Estimates from a network trained on simulations for known or invented materials (not calculations):

When the InAlP$_2$ (001)/PtGe interface is calculated with ML-r2SCAN, the interface energy is 0.64 J/m².